compound, symmetry, system, method, remark, (0/-1) thermodynamic transition level above the valence band edge [eV]
zinc telluride (ZnTe), "P63mc, hexagonal", Mg substituting for Zn, ML-r2SCAN with HSE06 band edges, further charges may be stable, 2.4